| compound | theory | remark | result |
|---|---|---|---|
| Gd2Sn2O7(110) (Fd-3m) contacted by V(110) (Im-3m) | ML-r2SCAN+rVV10 with HSE06 band edges | this method failed a lab check; 4f levels left out | n-type Schottky barrier 0.84 eV |
| monolayer phosphorene on TiSe2 | ML-r2SCAN+rVV10 | - | work per unit area to rigidly separate the interface 0.29 J m⁻² |